Surrogate-model predictions

formula	space group	system	functional	result
4H-SiC	P63mc	B on C's site next to Mg on Si's site	ML-predicted HSE	E$_{b}$ for $\mathrm{B_{C}}^{0}$ + $\mathrm{Mg_{Si}}^{1+}$ ⇌ ($\mathrm{B_{C}}$-$\mathrm{Mg_{Si}}$)$^{1+}$ (energy cost of separating the pair) 1.51 eV
diamond-cubic Ge	Fd-3m	B on Ge's site next to Sb on Ge's site	ML-estimated HSE	E$_{b}$ for $\mathrm{B_{Ge}}^{1-}$ + $\mathrm{Sb_{Ge}}^{1+}$ ⇌ ($\mathrm{B_{Ge}}$-$\mathrm{Sb_{Ge}}$)$^{0}$ (energy cost of separating the pair) 0.34 eV
sapphire (Al$_{2}$O$_{3}$)	-	nearest-neighbor $\mathrm{Cu_{i}}$–$\mathrm{Fe_{i}}$ pair	surrogate HSE	E$_{b}$ for $\mathrm{Cu_{i}}^{2+}$ + $\mathrm{Fe_{i}}^{3+}$ ⇌ ($\mathrm{Cu_{i}}$-$\mathrm{Fe_{i}}$)$^{5+}$ (energy cost of separating the pair) -1.53 eV
periclase (MgO)	-	nearest-neighbor $\mathrm{Zr_{Mg}}$–$\mathrm{V_{O}}$ pair	ML-predicted HSE	E$_{b}$ for p-type limit, E$_{F}$ = E$_{v}$ (energy cost of separating the pair) -1.99 eV
quartz (SiO$_{2}$)	P3$_{2}$21	nearest-neighbor $\mathrm{V_{O}}$–$\mathrm{Fe_{i}}$ pair	estimated HSE	E$_{b}$ for $\mathrm{V_{O}}^{0}$ + $\mathrm{Fe_{i}}^{1-}$ ⇌ ($\mathrm{V_{O}}$-$\mathrm{Fe_{i}}$)$^{1-}$ (energy cost of separating the pair) 1.2 eV
cubic diamond (C)	-	complex of a substitutional oxygen atom and interstitial vanadium	ML-predicted HSE	E$_{b}$ for E$_{F}$ = E$_{v}$ + E$_{g}$/2 (energy cost of separating the pair) 4.25 eV
wurtzite AlN	-	nearest-neighbor $\mathrm{Cd_{Al}}$–$\mathrm{H_{i}}$ pair	estimated HSE	E$_{b}$ for $\mathrm{Cd_{Al}}^{0}$ + $\mathrm{H_{i}}^{1+}$ ⇌ ($\mathrm{Cd_{Al}}$-$\mathrm{H_{i}}$)$^{1+}$ (energy cost of separating the pair) 0.51 eV
monoclinic ZrO$_{2}$	-	nearest-neighbor $\mathrm{As_{O}}$–$\mathrm{Hf_{Zr}}$ pair	surrogate HSE	E$_{b}$ for neutral pair from neutral constituents (energy cost of separating the pair) 0.01 eV
hexagonal BN	-	nearest-neighbor $\mathrm{Li_{B}}$–$\mathrm{F_{i}}$ pair	estimated HSE	E$_{b}$ for $\mathrm{Li_{B}}^{2-}$ + $\mathrm{F_{i}}^{1-}$ ⇌ ($\mathrm{Li_{B}}$-$\mathrm{F_{i}}$)$^{3-}$ (energy cost of separating the pair) -0.58 eV
monoclinic HfO2	P21/c	Mg on Hf's site next to interstitial O	ML-HSE	E$_{b}$ for $\mathrm{Mg_{Hf}}^{2-}$ + $\mathrm{O_{i}}^{2-}$ ⇌ ($\mathrm{Mg_{Hf}}$-$\mathrm{O_{i}}$)$^{4-}$ (energy cost of separating the pair) -0.52 eV
α-SnO	P4/nmm	nearest-neighbor $\mathrm{Y_{Sn}}$–$\mathrm{Na_{i}}$ pair	ML-predicted HSE	E$_{b}$ for neutral pair from neutral constituents (energy cost of separating the pair) -0.27 eV
zinc-blende InP	F$\bar{4}$3m	nearest-neighbor $\mathrm{Al_{In}}$–$\mathrm{Si_{In}}$ pair	ML-predicted HSE	E$_{b}$ for neutral pair from neutral constituents (energy cost of separating the pair) -0.06 eV
A-La$_{2}$O$_{3}$	-	nearest-neighbor $\mathrm{B_{La}}$–$\mathrm{Te_{O}}$ pair	ML-estimated HSE	E$_{b}$ for E$_{F}$ = E$_{v}$ + E$_{g}$/2 (energy cost of separating the pair) 1.91 eV
monoclinic InGaZnO$_{4}$	P2/m	nearest-neighbor $\mathrm{Be_{Ga}}$–$\mathrm{Li_{Ga}}$ pair, compositionally ordered alloy	surrogate HSE	E$_{b}$ for $\mathrm{Be_{Ga}}^{1-}$ + $\mathrm{Li_{Ga}}^{1-}$ ⇌ ($\mathrm{Be_{Ga}}$-$\mathrm{Li_{Ga}}$)$^{2-}$ (energy cost of separating the pair) 0.08 eV
monoclinic Ga$_{2}$O$_{3}$	-	nearest-neighbor $\mathrm{Ge_{Ga}}$–$\mathrm{La_{Ga}}$ pair	ML-HSE	E$_{b}$ for $\mathrm{Ge_{Ga}}^{1+}$ + $\mathrm{La_{Ga}}^{0}$ ⇌ ($\mathrm{Ge_{Ga}}$-$\mathrm{La_{Ga}}$)$^{1+}$ (energy cost of separating the pair) 0.09 eV
monoclinic ordered Hf$_{0.5}$Zr$_{0.5}$O$_{2}$	Pc	nearest-neighbor $\mathrm{Be_{Hf}}$–$\mathrm{Sb_{Hf}}$ pair, compositionally ordered alloy	estimated HSE	E$_{b}$ for neutral pair from neutral constituents (energy cost of separating the pair) 3.54 eV
molybdenite (MoS$_{2}$)	P6$_{3}$/mmc	complex of fluorine replacing sulfur and interstitial vanadium	ML-predicted HSE	E$_{b}$ for $\mathrm{F_{S}}^{0}$ + $\mathrm{vanadium_{i}}^{0}$ ⇌ ($\mathrm{F_{S}}$-$\mathrm{vanadium_{i}}$)$^{0}$ (energy cost of separating the pair) 1.15 eV
tetragonal rutile SnO$_{2}$	-	nearest-neighbor $\mathrm{As_{O}}$–$\mathrm{B_{Sn}}$ pair	estimated HSE	E$_{b}$ for $\mathrm{As_{O}}^{1+}$ + $\mathrm{B_{Sn}}^{1-}$ ⇌ ($\mathrm{As_{O}}$-$\mathrm{B_{Sn}}$)$^{0}$ (energy cost of separating the pair) 2.28 eV
zinc-blende SiGe	F-43m	Sc on Si's site next to interstitial Li, an ordered alloy	ML-estimated HSE	E$_{b}$ for neutral pair from neutral constituents (energy cost of separating the pair) 1.63 eV
anatase TiO$_{2}$	I4$_{1}$/amd	nearest-neighbor $\mathrm{Y_{Ti}}$–$\mathrm{Zn_{Ti}}$ pair	estimated HSE	E$_{b}$ for neutral pair from neutral constituents (energy cost of separating the pair) 0.63 eV
bixbyite In$_{2}$O$_{3}$	Ia$\bar{3}$	nearest-neighbor $\mathrm{Ca_{In}}$–$\mathrm{Zn_{In}}$ pair	ML-estimated HSE	E$_{b}$ for $\mathrm{Ca_{In}}^{1-}$ + $\mathrm{Zn_{In}}^{0}$ ⇌ ($\mathrm{Ca_{In}}$-$\mathrm{Zn_{In}}$)$^{1-}$ (energy cost of separating the pair) 0.36 eV
hafnon (HfSiO$_{4}$)	-	nearest-neighbor $\mathrm{Si_{Hf}}$–$\mathrm{Sn_{Si}}$ pair	ML-HSE	E$_{b}$ for n-type limit, E$_{F}$ = E$_{c}$ (energy cost of separating the pair) -0.92 eV
cubic GaAs	-	nearest-neighbor $\mathrm{Se_{As}}$–$\mathrm{W_{Ga}}$ pair	estimated HSE	E$_{b}$ for neutral pair from neutral constituents (energy cost of separating the pair) 0.8 eV
sphalerite-type CdTe	-	nearest-neighbor $\mathrm{Ti_{Cd}}$–$\mathrm{Cl_{i}}$ pair	surrogate HSE	E$_{b}$ for neutral pair from neutral constituents (energy cost of separating the pair) 0.5 eV
c-Si	-	nearest-neighbor $\mathrm{Ag_{Si}}$–$\mathrm{B_{Si}}$ pair	ML-HSE	E$_{b}$ for neutral pair from neutral constituents (energy cost of separating the pair) 0.8 eV
CuAu-type In$_{0.5}$Ga$_{0.5}$As	-	nearest-neighbor $\mathrm{C_{i}}$–$\mathrm{Li_{i}}$ pair, compositionally ordered alloy	ML-predicted HSE	E$_{b}$ for $\mathrm{C_{i}}^{0}$ + $\mathrm{Li_{i}}^{1+}$ ⇌ ($\mathrm{C_{i}}$-$\mathrm{Li_{i}}$)$^{1+}$ (energy cost of separating the pair) 0.48 eV
zinc-blende GaSb	F$\bar{4}$3m	nearest-neighbor $\mathrm{Re_{Ga}}$–$\mathrm{V_{Ga}}$ pair	surrogate HSE	E$_{b}$ for $\mathrm{Re_{Ga}}^{1+}$ + $\mathrm{V_{Ga}}^{2-}$ ⇌ ($\mathrm{Re_{Ga}}$-$\mathrm{V_{Ga}}$)$^{1-}$ (energy cost of separating the pair) 0.92 eV
cubic CeO$_{2}$	-	nearest-neighbor $\mathrm{Ba_{Ce}}$–$\mathrm{Cl_{i}}$ pair	ML-HSE	E$_{b}$ for neutral pair from neutral constituents (energy cost of separating the pair) 2.53 eV
wurtzite GaN	P63mc	Ti on Ga's site next to interstitial Fe	ML-predicted HSE	E$_{b}$ for neutral pair from neutral constituents (energy cost of separating the pair) 0.51 eV
cubic ZnS	-	nearest-neighbor $\mathrm{O_{S}}$–$\mathrm{Mn_{i}}$ pair	ML-estimated HSE	E$_{b}$ for E$_{F}$ = E$_{v}$ + E$_{g}$/2 (energy cost of separating the pair) 0.48 eV
rutile GeO$_{2}$	P4$_{2}$/mnm	nearest-neighbor $\mathrm{Be_{Ge}}$–$\mathrm{Ga_{Ge}}$ pair	estimated HSE	E$_{b}$ for p-type limit, E$_{F}$ = E$_{v}$ (energy cost of separating the pair) 0.81 eV
CaF2	Fm-3m	Ba on Ca's site next to C on Ca's site	ML-predicted HSE	E$_{b}$ for $\mathrm{Ba_{Ca}}^{0}$ + $\mathrm{C_{Ca}}^{2+}$ ⇌ ($\mathrm{Ba_{Ca}}$-$\mathrm{C_{Ca}}$)$^{2+}$ (energy cost of separating the pair) 0.57 eV